non-crystalline BN:H (42 at.% B, 56 at.% N and 2 at.% H, ρ = 3.420 g/cm³) by ML-r²SCAN+rVV10 (remark: a learned potential made the glass) -> tensile modulus 634 GPa
Ti$_{5}$C$_{4}$N (I4/m, #87) by ML-r²SCAN -> ρ(300 K) 14.9 micro-ohm cm
film of largely disordered IrTi on a-SiO$_{2}$ by ML-r²SCAN (remark: a learned potential made the glass; this method failed a lab check) -> effective gate work function φ$_{m}$,eff 3.98 eV
a-Si$_{0.7}$Zr$_{0.3}$O$_{1.71}$N$_{0.19}$/4H-SiC by ML-r²SCAN with hybrid band edges (remark: a learned potential made the glass; this method failed a lab check) -> conduction band discontinuity ΔE$_{c}$ (positive if higher in Si$_{0.7}$Zr$_{0.3}$O$_{1.71}$N$_{0.19}$) 1.80 eV
NpAlBa$_{2}$O$_{6}$ (Fm$\bar{3}$m, #225) by ML-HSE06 -> predicted VBM–CBM gap 2.86 eV
Rh$_{6}$YTeP$_{3}$ (P$\bar{6}$m2, #187) by ML-r²SCAN -> B$_{0}$ 199 GPa
PbSnTlNbO$_{7}$ (P$\bar{3}$1m, #162) by ML-r²SCAN -> heat of formation -1.78 eV/atom
Ti$_{3}$O$_{3}$N$_{2}$ (Cm, #8), chlorine on the oxygen site (Cl$_\text{O}$) by ML-HSE06 (remark: further charges may be stable) -> donor level (+1/0) above E$_{v}$ 2.94 eV
Bi2MgCdO6 (P1) by ML-r²SCAN+U+rVV10 -> heat of formation -1.53 eV/atom
amorphous SiO$_{2}$/HfO$_{2}$ with a mixed-oxide dipole layer (75% W, 25% Zr) by ML-r²SCAN (remark: a learned potential made the glass; this method failed a lab check; the HfO2 is largely crystalline) -> V$_{th}$ shift -0.177 V
non-crystalline GeSiTeSe (atomic ratio Ge:Si:Te:Se = 42:12:25:21) by ML-r²SCAN+rVV10 (remark: a learned potential made the glass) -> volumetric mass density 4.80 g/cm³
ZnCdBa$_{2}$S$_{4}$(100) surface (Pmn2$_{1}$, #31) by ML-r²SCAN -> surface energy σ 0.46 J/m²
amorphous SiO$_{2}$/HfO$_{2}$ with a mixed-oxide dipole layer (75% Ba, 25% Mo) by ML-r²SCAN (remark: a learned potential made the glass; this method failed a lab check; the HfO2 is largely crystalline) -> V$_{th}$ shift -1.148 V
monolayer PtS$_{2}$ contacted by Cu(110) by ML-r²SCAN+rVV10 -> work of separation without relaxation 1.43 J/m²
CuK$_{4}$AsTe (R3m, #160) by ML-HSE06 -> predicted VBM–CBM gap 1.79 eV
Pnma Mg$_{2}$SiO$_{4}$(100) contacted by I4/mmm TiAl$_{3}$(001) by ML-r²SCAN+rVV10 with HSE06 band edges (remark: this method failed a lab check) -> Φ$_{Bn}$ 2.20 eV
orthorhombic ordered Ba<sub>0.5</sub>Ca<sub>0.5</sub>Ni<sub>2</sub>O<sub>3</sub> (#71), substitutional nitrogen impurity at the oxygen site (N<sub>O</sub>) by ML-HSE06 (remark: further charges may be stable) -> donor level (+1/0) above E$_{v}$ 0.41 eV
FeSc$_{2}$P$_{2}$ (P6$_{3}$/mmc, #194) by ML-r²SCAN -> modulus of elasticity in shear 69 GPa
non-crystalline Sn–Hf–Zn–In–O (22.7 at.% Sn, 5.9 at.% Hf, 3.1 at.% Zn, 3.1 at.% In and 65.1 at.% O) by ML-r²SCAN+rVV10 (remark: a learned potential made the glass) -> formation energy E$_{f}$ -2.08 eV/atom
non-crystalline GeSiAsSe (atomic ratio Ge:Si:As:Se = 21:22:20:37) by ML-r²SCAN+rVV10 (remark: a learned potential made the glass) -> tensile modulus 32.0 GPa
Lu$_{9}$La$_{2}$BO$_{18}$ (Pm, #6), oxygen vacancy (V$_\text{O}$) by ML-HSE06 (remark: further charges may be stable) -> donor level (+1/0) above E$_{v}$ 4.29 eV
HfSe$_{2}$ (P$\bar{3}$m1, #164), molybdenum on the hafnium site (Mo$_\text{Hf}$) by ML-r²SCAN+rVV10 with HSE06 band edges (remark: further charges may be stable) -> donor level (+1/0) above E$_{v}$ 0.18 eV
Li$_{2}$Si$_{6}$H$_{4}$O$_{8}$S$_{2}$·2H$_{2}$O (P$\bar{1}$, #2) by ML-r²SCAN+rVV10 -> electron band mass 1.29 mₑ
Fe$_{2}$K$_{2}$Cl$_{7}$ (C2/m, #12) by ML-HSE06 -> predicted VBM–CBM gap 0.58 eV